SrMoNiGe2 (I-4m2, tetragonal) by ML-r2SCAN → interband ε2 (1.25 eV) 19.8
Mg8Ni2Au3 (Cmmm, orthorhombic) by ML-r2SCAN → interband ε2 (1.25 eV) 28.3
Ca6Co2Sn7 (C2/m, monoclinic) by ML-r2SCAN → interband ε2 (1.25 eV) 19.9
Zr6NiRh2 (P-62m) by ML-r2SCAN → interband ε2 (1.25 eV) 38.3
Ti2Si (P-62m, hexagonal) by ML-r2SCAN → interband ε2 (1.25 eV) 38.7
Ba2Pd6GaGe (R-3m, rhombohedral) by ML-r2SCAN → interband ε2 (1.25 eV) 20.2
Ti10Fe2NiIr8Pt2 (P4/mmm, tetragonal) by ML-r2SCAN → interband ε2 (1.25 eV) 26.6
SrBa2MgGe (P4/mmm) by ML-r2SCAN → interband ε2 (1.25 eV) 16.0
CaPt4Au (F-43m) by ML-r2SCAN → interband ε2 (1.25 eV) 34.0
Sc7Zn7Sb2 (P3m1, trigonal) by ML-r2SCAN → interband ε2 (1.25 eV) 27.8
TmHg2 (P6/mmm, hexagonal) by ML-r2SCAN → interband ε2 (1.25 eV) 21.1
NdMg4Zr2ZnCu10 (I4/mcm, tetragonal) by ML-r2SCAN → interband ε2 (1.25 eV) 28.4
Pt6MgRu2 (C2/m, monoclinic) by ML-r2SCAN → interband ε2 (1.25 eV) 61
BaRh7Al5 (Imm2) by ML-r2SCAN → interband ε2 (1.25 eV) 31.1
AlSi2Pt (Pnma, orthorhombic) by ML-r2SCAN → interband ε2 (1.25 eV) 17.0
Ti3Mg3Pd2Fe (P-62m) by ML-r2SCAN → interband ε2 (1.25 eV) 33.7